| Compound | Space group | Case | Functional | Remark | Result |
|---|---|---|---|---|---|
| Mg2Ta13Mo3Au5 | No. 143 | - | ML-r2SCAN meta-GGA | - | cell volume per atom 17.7 Å³ per atom |
| SbS2 | No. 12 | - | ML-r2SCAN+rVV10 | - | hole DOS effective mass 1.17 m0 |
| Rb3Sc2Sb5O14 | No. 62 | at T = 300 K | ML-r2SCAN meta-GGA | - | phonon thermal conductivity parallel to c 1.47 W/m·K |
| V2ZnSi3 | No. 123 | - | ML-r2SCAN meta-GGA | - | ZPE 50.1 meV/atom |
| WHf5 | No. 65 | - | ML-r2SCAN meta-GGA | - | interband part of Im ε(ω) at a photon energy of 3 eV 15.2 |
| Al3Fe3SO12 | R3c | (11-20) surface | ML-r2SCAN meta-GGA | - | estimated forbidden gap width at the crystal surface 1.52 eV |
| La2(TeO3)3 | No. 176 | - | ML-r2SCAN shifted to the HSE06 gap | - | maximum theoretical PV efficiency for a 0.5-micrometer-thick absorber (direct absorption only) 0.0 % |
| In2PtPd3 | No. 115 | - | ML-r2SCAN meta-GGA | - | reflectance R(λ_dip) 51.0 % |
| BaAl3 | R-3m | - | ML-r2SCAN meta-GGA | - | minimum plasma energy ħω_p 2.96 eV |
| Sr3Te2Se | No. 164 | - | ML-r2SCAN+rVV10 | - | estimated direct band gap 2.79 eV |
| SrMn2Bi2S | No. 123 | - | ML-r2SCAN meta-GGA | - | K/G 2.23 |
| MgBeTe2 | No. 115 | antisite Mg on the Be sublattice (Mg_{Be}), at the allowed chemical potentials that minimize its formation energy | ML-r2SCAN+rVV10 with HSE06 band edges | further charges may be stable | defect formation energy of the +2 charge state for EF at the valence band edge 1.09 eV |
| HfRhSn5 | P4/mmm | - | ML-r2SCAN meta-GGA | - | real part of the dielectric function at 633 nm -3.5 |
| Y2S5 | No. 62 | at T = 300 K | ML-r2SCAN meta-GGA | - | median speed of heat-carrying phonons 2.85 km/s |
| CaPu2Hf4Zn3O16 | No. 5 | - | ML-r2SCAN meta-GGA | - | spacing between the uppermost valence band and the next one of like spin 0.024 eV |
| Ac3ZnNi2O9 | No. 146 | - | ML-r2SCAN+U | - | largest principal value of ωp 1.97 eV |
| Ba3Sr3HgBr5Cl9 | No. 9 | - | ML-r2SCAN+rVV10 shifted to the HSE06 gap | - | long-wavelength refractive index 1.81 |
| ZnFeTi4O10 | Amm2 | - | ML-r2SCAN+U and HSE06 | - | elastic constant C44 53.0 GPa |
| HfCoIrRu | No. 47 | - | ML-r2SCAN meta-GGA | - | visible light transmission (VLT) through a 10 nm film 19.0 % |
| Ag3Au4Ca | P4/mmm | - | ML-r2SCAN meta-GGA | - | elastic constant C44 30.1 GPa |
| Fd-3m TiW(111) [bcc (111)] on P4/nmm NaMgAs(001) | - | - | ML-r2SCAN+rVV10 with HSE06 band edges | this method failed a lab check | hole barrier height 1.70 eV |
| Zr4Cu2InS | No. 187 | - | ML-r2SCAN meta-GGA | - | modulus of elasticity 129 GPa |
| CrSeO3 | No. 148 | - | ML-r2SCAN+U and HSE06 | - | wavenumber ν̃ of the most intense IR line 571 1/cm |
| SiSb2 | No. 225 | - | ML-r2SCAN meta-GGA | - | optical dielectric constant (imaginary part, 633 nm) 19.9 |